amorphous Si$_{25.9}$La$_{4.1}$Te$_{4.1}$O$_{66}$ | ML-r2SCAN (remark: a learned potential made the glass) | static dielectric constant 6.71
2L-NiAu$_2$ | ML-r2SCAN+rVV10 (remark: this method failed a lab check) | work of adhesion 0.446 J/m^2
K2SeO3 (P21/c), (001) surface, from the bulk band edges | ML-HSE06 | IP 5.72 eV
ordered Cs$_{0.5}$K$_{0.5}$AlO$_2$ (P2$_1$3) | ML-r2SCAN | average linear thermal expansion coefficient at 300 K 11.3 ppm/K
gallium chromium oxide GaCrO$_3$ (R32), neutral Cr vacancy, μ_Cr at the Cr-rich limit | ML-r2SCAN | formation enthalpy 7.82 eV
amorphous Sm0.8Sc0.2O0.91N0.39 on GaN | ML-r2SCAN with hybrid band edges (remark: a learned potential made the glass; this method failed a lab check; 4f levels left out) | conduction band discontinuity ΔE$_c$ (positive if higher in Sm$_{0.8}$Sc$_{0.2}$O$_{0.91}$N$_{0.39}$) 0.75 eV
Re(0001)/WO$_3$(−101) (monoclinic tungsten trioxide structure) | ML-r2SCAN+rVV10 (remark: this method failed a lab check) | interfacial work of separation 1.07 J/m^2
Na3Te2I (P63/mmc) | ML-r2SCAN+rVV10 | m$_e$* 0.35 m_0
C2H3O3PPb (R-3) | ML-HSE06 | predicted E$_{gap}$ 5.24 eV
amorphous Mg$_{21.8}$Si$_{12.6}$Sc$_{4.2}$Al$_{3.3}$O$_{58.2}$ | ML-r2SCAN (remark: a learned potential made the glass) | energy of formation -3.02 eV/atom
magnesium hafnium oxide MgHf$_2$O$_5$ (Cmcm), Nb at the Hf position | ML-HSE06 (remark: further charges may be stable) | trap level E$_t$ − E$_v$ (+/0) 4.07 eV
magnesium nickel bismuth oxide Mg$_{12}$NiBi$_2$O$_{18}$ (R-3c) | ML-r2SCAN | predicted E$_{gap}$ 1.59 eV